ML-r2SCAN and r2SCAN+rVV10 gives RbCuBr3 [#12] an optical permittivity ε_opt of 4.7.

ML-r2SCAN predicts that Sr17LaRhTi6Ge2O36 [#107] has an optical permittivity ε_opt of 4.6.

ML-r2SCAN predicts that SrSeO3 [Pnma] has a r2SCAN high-frequency relative permittivity of 3.2.

ML-r2SCAN gives ThCN2 [#194] an optical permittivity ε_opt of 5.5.

ML-r2SCAN+U and HSE06 gives ScInRuF6 [C2] an optical permittivity ε_opt of 2.7.

ML-PBEsol+U predicts that BaBi3O4SeI [Pmn21] has an optical permittivity ε_opt of 7.2.

ML-HSE06 predicts that GdAlO3 [#148] has an optical permittivity ε_opt of 3.7.

ML-r2SCAN and HSE06 predicts that Sm6Y3Ge6BrO25 [#1] has an optical permittivity ε_opt of 3.6.